Provenance: each value below was estimated by a machine-learned model emulating the named method, and none was calculated or measured. Some random noise has been added.

When the nearest-neighbour pair of interstitial Fe and substitutional Cd on the Ge site in SiGe is treated with estimated HSE06, the association energy (energy released on pairing, with all species neutral) is 1.3 eV.
The estimated r2SCAN result for the dopant segregation energy (best interface site relative to the semiconductor interior, negative if the interface is preferred) of a single Nb interstitial at the buried interface of amorphous AlLaO3-covered Ge(001) (remark: an idealized interface; a learned potential made the glass) is -2.09 eV.
The estimated HSE06 data give the defect-pair binding energy for the first-neighbour pair formed by the Se-on-O substitution and a single N interstitial in Sc2O3 (remark: all defects neutral) as about 0.7 eV.
Estimated neutral binding energy (referenced to the two isolated neutral defects, positive if pairing is favoured) for a single Ag interstitial in the first coordination shell of W at a site normally held by Si in Si (Fd-3m) (estimated HSE06): about 3.18 eV.
When N at an interstitial site where Nb3Ge meets Ge(110) (remark: an idealized interface) is treated with estimated r2SCAN, the energy of segregation (dopant at the optimal interface site minus dopant in the semiconductor) is -3.3 eV.
The work of separation (relaxed separated slabs minus the joined interface, per unit area, with the impurity on its preferred side) obtained with estimated r2SCAN for VC(001) (rock salt structure) coated with In(101), with Mg at an areal density of 7.0 nm^-2 at the boundary (remark: not checked against measurements) is 1.2 J/m².
The pair stabilization energy (energy saved by combining two neutral defects into a neutral complex) that estimated HSE06 assigns to silicon with substitutional Bi sitting right next to Br on a host lattice site is about 1.5 eV.
Next is the nearest-neighbour configuration of W at an interstitial site and one La atom in place of a host Ti atom in rutile TiO2, where estimated HSE06 puts the binding energy (drop in energy from two distant neutral defects to one neutral pair) at 3.4 eV.
